Estimated by a model fitted to DFT

Compound  Symmetry  System  Functional  Remark  Result
SiC  F-43m  vacancy-mediated Li diffusion, 3C, on Si's site, paired with a vacancy of Si, charge +1  ML-estimated r2SCAN  -  migration barrier 4.59 eV
HfZrO4  Pc  nearest-neighbour pair of Cu on the Hf sublattice and Ta at a site normally held by Hf, an ordered alloy  ML-predicted HSE06  -  fixed-charge binding energy (q = +1) 0.29 eV
monoclinic Ga2O3  -  Li on Ga's site next to interstitial F  surrogate HSE06  shallow levels aren't counted  transition level above valence band (+1/0) 1.04 eV
polar orthorhombic HfO2  Pca21  F at a site normally held by O in the first coordination shell of the S_O substitutional defect  ML-predicted HSE06  shallow levels aren't counted  +3/+1 thermodynamic level (from VBM) 1.84 eV
wurtzite ZnO  -  Hf on the Zn sublattice and Ge occupying one Zn site side by side  estimated HSE06  -  charge-neutral pair binding energy 0.42 eV
diamond cubic Si  Fd-3m  nearest-neighbour pair of a single Mn interstitial and a single Ni interstitial  ML-estimated HSE06  -  binding energy (positive if they attract) (Mn_i(+1) + Ni_i(0) → Mn_i–Ni_i(+1)) 0.32 eV
wurtzite GaN  -  oxygen replacing a nitrogen atom beside an arsenic atom occupying a gallium site  surrogate HSE06  -  energy gain upon As_Ga(+2) + O_N(+1) → As_Ga–O_N(+3) -1.57 eV
θ-Al2O3  -  Nb on the Al site beside La replacing an Al atom  surrogate HSE06  shallow levels aren't counted  ε(+1/0) referenced to the valence band edge 4.3 eV